Machine-learning estimates, not calculations

MgF<sub>2</sub>(101)/Na<sub>2</sub>HgO<sub>2</sub>(001) by surrogate r²SCAN+rVV10 -> interfacial work of separation 0.26 J/m2
ZrPtGe(101)/MoP<sub>2</sub>(010) by surrogate r²SCAN+rVV10 -> interfacial work of separation 2.18 J/m2
R-3m Pt3Te4(0001) on P63mc CdS(10-10) by surrogate r²SCAN+rVV10 (remark: this method failed a lab check: work of separation) -> interfacial work of separation 0.46 J/m2
YbHg(110)/MgAg(100) by surrogate r²SCAN+rVV10 -> interfacial work of separation 1.84 J/m2
LaMg(100)/PdHg(101) by surrogate r²SCAN+rVV10 -> interfacial work of separation 2.47 J/m2
SrH<sub>2</sub>(100)/Ca<sub>2</sub>Si(001) by surrogate r²SCAN+rVV10 -> interfacial work of separation 0.82 J/m2
TiO(20-1)/OsAs<sub>2</sub>(101) by surrogate r²SCAN+rVV10 (remark: this method failed a lab check: work of separation) -> interfacial work of separation 2.68 J/m2
PdSi(111)/trigonal La<sub>2</sub>O<sub>3</sub>(0001) by surrogate r²SCAN+rVV10 (remark: this method failed a lab check: work of separation) -> interfacial work of separation 1.2 J/m2
DyH<sub>2</sub>(111)/IrSi(010) by surrogate r²SCAN+rVV10 -> interfacial work of separation 2.71 J/m2
tetragonal BaTiO<sub>3</sub>(100)/La<sub>4</sub>Ti<sub>3</sub>O<sub>12</sub>(10-14) by surrogate r²SCAN+rVV10 -> interfacial work of separation 1.58 J/m2
FeSi-type RhSi(001)/Ta(110) interface by surrogate r²SCAN+rVV10 (remark: this method has passed no lab check, and failed one on pairs that react) -> interfacial work of separation 4.2 J/m2
Pb(001) on CaMoO4(112) (scheelite structure) by surrogate r²SCAN+rVV10 (remark: this method failed a lab check: a work of adhesion's change between two substrates) -> interfacial work of separation 0.37 J/m2
Li<sub>3</sub>Sb(111)/CuPN<sub>2</sub>(100) by surrogate r²SCAN+rVV10 -> interfacial work of separation 2.41 J/m2
Ru(10-10)/CaH<sub>2</sub>(100) by surrogate r²SCAN+rVV10 (remark: this method failed a lab check: work of separation) -> interfacial work of separation 2.42 J/m2
LaZn<sub>5</sub>(11-21)/SrPd<sub>2</sub>(111) by surrogate r²SCAN+rVV10 -> interfacial work of separation 2.15 J/m2
BaAg<sub>5</sub>(0001)/SnNb<sub>2</sub>O<sub>6</sub>(100) by surrogate r²SCAN+rVV10 (remark: this method failed a lab check: work of separation) -> interfacial work of separation 1.24 J/m2
LaMg(100)/Na<sub>2</sub>Se(110) by surrogate r²SCAN+rVV10 (remark: this method failed a lab check: work of separation) -> interfacial work of separation 0.7 J/m2
ZrSi(010)/LaRh(001) by surrogate r²SCAN+rVV10 -> interfacial work of separation 2.53 J/m2
Ni<sub>3</sub>Si(110)/GeAsSe(001) by surrogate r²SCAN+rVV10 (remark: this method failed a lab check: work of separation) -> interfacial work of separation 2 J/m2
scheelite-type HfGeO<sub>4</sub>(001)/Y(0001) interface by surrogate r²SCAN+rVV10 (remark: this method failed a lab check: a work of adhesion's change between two substrates) -> interfacial work of separation 3.65 J/m2
AgScO<sub>2</sub>(0001)/4H SiC(11-20) by surrogate r²SCAN+rVV10 -> interfacial work of separation 1.83 J/m2
Cmcm NiB(010) on I4/mmm OsAl2(001) by surrogate r²SCAN+rVV10 (remark: this method failed a lab check: work of separation) -> interfacial work of separation 2.79 J/m2
hexagonal La(0001)/BaTiF<sub>6</sub>(11-20) by surrogate r²SCAN+rVV10 (remark: this method failed a lab check: work of separation) -> interfacial work of separation 1.17 J/m2
Fm-3m TiN(100) on Fm-3m Th(110) by surrogate r²SCAN+rVV10 -> interfacial work of separation 1.67 J/m2
Ba<sub>2</sub>PCl(10-14)/BaSe(100) by surrogate r²SCAN+rVV10 -> interfacial work of separation 0.86 J/m2
NdCd(110)/Pt<sub>5</sub>Se<sub>4</sub>(001) by surrogate r²SCAN+rVV10 -> interfacial work of separation 2.39 J/m2
Im-3m Ta(100) on F-43m InSb(100) by surrogate r²SCAN+rVV10 (remark: this method failed a lab check: work of separation) -> interfacial work of separation 2.84 J/m2
R-3c Ga2O3(01-12) on I41/a BaWO4(101) by surrogate r²SCAN+rVV10 -> interfacial work of separation 0.8 J/m2
WSi-terminated W5Si3-type W<sub>5</sub>Si<sub>3</sub>(110)/Zn(0001) interface by surrogate r²SCAN+rVV10 (remark: this method has passed no lab check, and failed one on pairs that react) -> interfacial work of separation 3.1 J/m2
LiPd(0001)/Sm<sub>2</sub>O<sub>2</sub>S(01-11) by surrogate r²SCAN+rVV10 (remark: this method failed a lab check: work of separation) -> interfacial work of separation 1.67 J/m2
Sn(100)/KNO<sub>3</sub>(11-20) by surrogate r²SCAN+rVV10 (remark: this method failed a lab check: work of separation) -> interfacial work of separation 0.29 J/m2
InGaN<sub>2</sub>(100) [wurtzite (11-20)]/ScF<sub>3</sub>(100) by surrogate r²SCAN+rVV10 -> interfacial work of separation 1.48 J/m2